Ti with Ba in solid solution (450 K) by ML-r2SCAN → intergranular segregation free energy -0.65 eV
SrNi4Si3 (P4/mmm) by ML-PBEsol → shear modulus of elasticity 47.7 GPa
amorphous B55Ta35P10 oxide by ML-r²SCAN with HSE06's shift (remark: a learned potential made the glass; this method failed a lab check) → predicted Eg (Tauc) 5.05 eV
glassy Si23.5Zr8.6Al3.7Mg1.5O45.1N17.5 by ML-r2SCAN (remark: a learned potential made the glass) → static relative permittivity 9.2